Surrogate-model predictions

surrogate r2SCAN+rVV10 predicts that cubic Ca₂Ta₂O₇(100) covered by tetragonal TiAlN₂(001) [rock salt (100)] (remark: this method failed a lab check: work of separation) has a work of interfacial separation of 1.09 J/m2.
surrogate r2SCAN+rVV10 gives trigonal NiTe₂(0001) covered by rhombohedral Bi(011̄5) a work of interfacial separation of 0.45 J/m2.
surrogate r2SCAN+rVV10 gives orthorhombic BiInO₃(010) covered by tetragonal MgGeP₂(001) a work of interfacial separation of 1.7 J/m2.
surrogate r2SCAN+rVV10 predicts that Fm-3m Pd(110) on Pm-3m TbZn(110) has a work of interfacial separation of 4.19 J/m2.
surrogate r2SCAN+rVV10 predicts that cubic ZnAl₂S₄(110) covered by cubic Rb₂SnCl₆(110) has a work of interfacial separation of 0.3 J/m2.
surrogate r2SCAN+rVV10 predicts that rhombohedral BiI₃(011̄2) covered by cubic ScPd₃(110) (remark: this method failed a lab check: work of separation) has a work of interfacial separation of 1.8 J/m2.
surrogate r2SCAN+rVV10 predicts that tetragonal BaNb₄O₆(001) covered by cubic TiC(100) has a work of interfacial separation of 2.54 J/m2.
surrogate r2SCAN+rVV10 gives hexagonal Zr₂InN(0001) covered by tetragonal Ti₄O₅(101) a work of interfacial separation of 3.11 J/m2.
surrogate r2SCAN+rVV10 predicts that Pm-3m TmAu(110) on Fddd RuGa2(111) (remark: this method failed a lab check: work of separation) has a work of interfacial separation of 2.57 J/m2.
surrogate r2SCAN+rVV10 predicts that Fm-3m La(111) on P4/mbm Mo3B2(100) has a work of interfacial separation of 3.59 J/m2.
surrogate r2SCAN+rVV10 gives orthorhombic CaZrO₃(100) covered by monoclinic ZrTe₃(101̄) (remark: this method failed a lab check: work of separation) a work of interfacial separation of 0.92 J/m2.
surrogate r2SCAN+rVV10 gives Pm-3m PdCu3(100) on P4/nmm NdOBr(001) (remark: this method failed a lab check: work of separation) a work of interfacial separation of 0.45 J/m2.